Surrogate-model predictions for materials that may not exist (not calculations)

AlGaN2 (10-10)–WGe2 interface by ML-r2SCAN with HSE06 band edges (remark: this method failed a lab check) -> electron barrier 1.56 eV
CdSe (000-1)–ErS interface by ML-r2SCAN with HSE06 band edges (remark: this method failed a lab check; 4f levels left out) -> electron barrier -0.11 eV
O-terminated diamond (001)–ScGe interface by ML-r2SCAN with HSE06 band edges (remark: this method failed a lab check) -> electron barrier 3.42 eV
ZnO (0001)–Ti3Au interface by ML-r2SCAN with HSE06 band edges (remark: this method failed a lab check) -> electron barrier -0.67 eV